Surrogate-model predictions for possibly hypothetical materials (not calculations)

According to ML-r2SCAN with HSE06 band edges, ScIr/InP (110) (remark: this method failed a lab check) has a barrier height Φ<sub>Bn</sub> of 0.2 eV.

According to ML-r2SCAN meta-GGA, RhAu<sub>4</sub> (I4/m) has a G of 33 GPa.